ML-r2SCAN gives Cu4Al3YTe8 in No. 2 a mean lattice thermal conductivity with one isotope of each element at 300 K by the Boltzmann equation in r2SCAN of 1.21 W/(m K).

ML-TASK gives PuYNa2S4 in No. 10 an estimated band gap of 1.08 eV.

ML-HSE06 + SOC predicts that GaAs/GaAs1−xSbx (x = 0.5625) on a (110) GaP substrate (remark: this method failed a lab check) has a hole barrier from the first layer into the second of -0.76 eV.

an ML model of a dielectric-dependent hybrid + SOC gives Sr0.5Pb0.5Hf0.25Sn0.75O3/KNbO3 on a (001) SrTiO3 substrate (remark: this method failed a lab check) a hole barrier from the first layer into the second of 0.78 eV.

ML-HSE06 + SOC gives Si1−xGex (x = 0.0625)/Si1−xGex (x = 0.375) on a (001) Si substrate (remark: this method failed a lab check) a hole barrier from the first layer into the second of -0.33 eV.

ML-DD-RSH-CAM gives a H interstitial (H_i) in TiV18Te16PtSe in No. 29 (remark: further charges may be stable) a transition level above valence band (+1/0) of 0.51 eV.

ML-r2SCAN+rVV10 gives amorphous Ta61Zn18Ti11Co10 oxide (remark: a learned potential made the glass) a formation energy of -2.82 eV/atom.

ML-r2SCAN predicts that GaSiAs in Pmn21 has an electronic permittivity by r2SCAN of 11.5.

ML-r2SCAN gives amorphous SiO2/HfO2 with an oxide layer of 50% Be and 50% W (remark: a learned potential made the glass; this method failed a lab check; the HfO2 is largely crystalline) a threshold shift of 0.010 V.

ML-r2SCAN gives NiPt2 in Pnma a plasma frequency of 4.62 eV.

ML-r2SCAN+rVV10 predicts that a monoclinic Ni3Sn4(20-1)/cubic CaO(100) junction (remark: this method failed a lab check) has a work of separation of 0.84 J/m².

ML-r2SCAN predicts that Ti2Y5NaO12 in No. 55 has a mean lattice thermal conductivity with one isotope of each element at 300 K by the Boltzmann equation in r2SCAN of 3.9 W/(m K).

ML-RPBE gives the (1 1 0) Sn4Nb5 surface in No. 87 an adsorption energy of H by RPBE of 0.00 eV.

ML-r2SCAN+rVV10 gives amorphous SiO2-MgO (molar ratio 88:12) (remark: a learned potential made the glass) a formation energy of -2.96 eV/atom.

ML-r2SCANh gives CdAg2SiSe2S2 in No. 5 (remark: without LO-TO splitting) a highest zone-center phonon of 498 cm-1.

ML-r2SCAN predicts that the (121) surface of TlGaO3 in Pnma has an ionization potential of 6.92 eV.

ML-r2SCAN gives a neutral Cu vacancy in Ni3Cu in Pm-3m (Cu-rich) a formation energy of 1.69 eV.

ML-r2SCAN with HSE06's shift predicts that amorphous YO0.91N0.39 (remark: a learned potential made the glass; this method failed a lab check) has an estimated Tauc gap of 3.17 eV.

ML-r2SCAN gives Nb2BaKO6 in No. 225 a shear modulus of 117 GPa.

ML-r2SCAN predicts that Mg3MnPd4 in P4/mmm has a bulk modulus of 111 GPa.

ML-r2SCAN+rVV10 with HSE06 band edges gives Ga-site Si (Si_Ga) in GaTeCl in No. 58 (remark: further charges may be stable) a transition level above valence band (+1/0) of 2.11 eV.

ML-HSE06 + SOC predicts that GaAs/AlxGa1−xAs (x = 0.0625) on a (001) In0.125Al0.875As substrate (remark: this method failed a lab check) has an electron barrier from the first layer into the second of 0.03 eV.

ML-r2SCAN with HSE06 band edges predicts that P vacancy in Sr4Ca3Be15GeP16 in P21 (in the growth that favours it most) (remark: further charges may be stable) has a formation energy with Fermi level in mid gap of 1.59 eV.

ML-r2SCAN predicts that an isolated Te impurity in Nb has a heat of solution from its element of -0.65 eV.

ML-r2SCAN predicts that Ga2InY5 in No. 140 has a bulk modulus of 59 GPa.

ML-r2SCAN predicts that MgSc2(PO4)2(OH)2·8H2O in No. 2 has a bulk modulus of 49.3 GPa.

ML-r2SCAN+rVV10 with HSE06 band edges gives rhombohedral Bi2Se3(0001) with a C15 PrPt2(100) overlayer (remark: this method failed a lab check; 4f levels left out) an electron barrier of -0.56 eV.

ML-r2SCAN predicts that MoNb3Ti5N8 in No. 6 has a formation energy of -1.57 eV/atom.

an ML model of the study of adsorption in HSE06 (starting from r2SCAN's structures) predicts that the (1 0 3) TiHf2C surface in No. 71 has an adsorption energy of O by HSE06 of -3.42 eV.

ML-r2SCAN with HSE06 band edges predicts that RuB2 on O-terminated diamond(110) (remark: this method failed a lab check) has an electron barrier of 3.25 eV.

ML-r2SCAN predicts that AgInSe2 in P-4m2 has a bulk modulus of 51.4 GPa.

ML-r2SCAN gives an isolated Ca impurity in Zr in No. 194 a heat of solution from its element of 1.10 eV.